{"compound": "orthorhombic Ni2SnZn", "space_group": "Pmmn", "method": "ML-DFT-r2SCAN", "solar absorptance of an opaque sample [%]": 40}
{"compound": "SrIr2PdGa4", "space_group": "R-3m", "method": "ML-DFT-r2SCAN", "solar absorptance of an opaque sample [%]": 41}